Machine-learning estimates, not calculations

| Compound | Method | Remark | Work of separation [J/m²] |
|---|---|---|---|
| Fm-3m Co(100) on R-3c TeO3(11-20) | ML-r2SCAN+rVV10 | this method failed a lab check: work of separation | 3.52 |
| Pm-3n W(110) on Pnma ScAlO3(100) | ML-r2SCAN+rVV10 | this method failed a lab check: work of separation | 2.63 |